Surrogate-model predictions

crystal  system  functional  result
m-HfO2  indium-niobium pair (In_Hf–Nb_Hf)  ML-estimated HSE06  binding energy E_b for neutral defects (positive = bound) 3.52 eV
m-ZrO2  niobium-zirconium pair (Nb_Zr–Zr_i)  ML-HSE06  binding energy E_b for E_F at midgap (positive = bound) -0.38 eV
wurtzite GaN  fluorine-lithium pair (F_N–Li_i)  surrogate HSE06  binding energy E_b for F_N^2+ + Li_i^+ → (F_N-Li_i)^3+ (positive = bound) -1.01 eV